Estimates for ideal, clean interfaces

1. hexagonal Be(0001) grown on tetragonal V8N(110): estimated r2SCAN+rVV10 work of separation 3.72 J/m²
2. Fm-3m K2S(110) on Ia-3 Dy2O3(110): estimated r2SCAN+rVV10 work of separation 0.98 J/m²
3. Sr(001) deposited on PdSi(111) (MnP type): estimated r2SCAN+rVV10 (remark: this method has passed no lab check, and failed one on pairs that react) work of separation 2.03 J/m²
4. cubic BN(111)B grown on rhombohedral NdAlO3(0001): estimated r2SCAN+rVV10 work of separation 2.68 J/m²
5. cubic SmRh(111) grown on trigonal MgCl2(0001): estimated r2SCAN+rVV10 (remark: this method failed a lab check: work of separation) work of separation 0.48 J/m²
6. hexagonal MoC(10-10) grown on cubic Rh2P(111): estimated r2SCAN+rVV10 work of separation 3.91 J/m²
7. Hf(0001) deposited on Ti2N(101) (anti-rutile type): estimated r2SCAN+rVV10 (remark: this method has passed no lab check, and failed one on pairs that react) work of separation 3.8 J/m²
8. I4/mmm TiGa3(101) on Pm-3n Nb3Te(100): estimated r2SCAN+rVV10 work of separation 3.37 J/m²
9. orthorhombic NaMgF3(010) grown on cubic TbN(100): estimated r2SCAN+rVV10 work of separation 0.89 J/m²
10. trigonal PtSe2(0001) grown on cubic ZrO2(111): estimated r2SCAN+rVV10 (remark: this method failed a lab check: work of separation) work of separation 0.56 J/m²
11. Cu(111) deposited on Mo-terminated Mo3Si(001) (A15 type): estimated r2SCAN+rVV10 (remark: this method has passed no lab check, and failed one on pairs that react) work of separation 3.07 J/m²
12. orthorhombic HfSi(210) grown on tetragonal WO3(001): estimated r2SCAN+rVV10 (remark: this method failed a lab check: work of separation) work of separation 1.8 J/m²